A fitted model's guesses for real and hypothetical materials (not first-principles results)

ML-HSE06 predicts that ZrAlIO<sub>6</sub> (space group #149) has a predicted band gap of 3.4 eV.
ML-r2SCAN+rVV10 gives amorphous Y47Mg44Hf9 oxide (remark: a learned potential made the glass) a density of 4.9 g/cm³.